Estimates, from a fitted model

# ML-estimated atomic volume [Å³]; ML-estimated total thermal conductivity [W/(m K)]; ML-estimated Debye temperature [kelvin]; ML-estimated highest phonon frequency [cm⁻¹]
Ca5In4Bi6 (Pmmn), 30.6 10.4 160 177
EuPd0.6Se2.4B0.48, 23.1 1.33 190 514
CaZn3, 19.27 36.8 330 224
SmLuV5Si4, 16.12 8.8 440 428
Tl2Ga2Sb2H6O3F10, 13.56 0.84 220 1852
Ti0.8V0.2, 16.77 14.0 290 278
CsW3I7, 37.5 0.79 93 226
Sr0.9955Pr0.003Ti0.75Zr0.25O3 (I4/mcm), 12.36 4.11 500 799